Approximate values from a learned model for possibly hypothetical materials (not simulated directly).

Within ML-DFT-r2SCAN, a-Ag27Si36Se37 (at.%) (remark: a learned potential made the glass) is found to have a static dielectric constant of 15.7.
Within ML-DFT-r2SCAN, Ba2 Np1 O6 Rb3 in C2/m, monoclinic is found to have an electron effective mass of 11.2 m_e.
Al1 Ba1 Zn1 in P-6m2, hexagonal was studied in ML-r2SCAN+rVV10, where its shear modulus equals 14.3 GPa.
HfRh2 in Cmmm was studied in ML-DFT-r2SCAN, where its bulk modulus equals 219 GPa.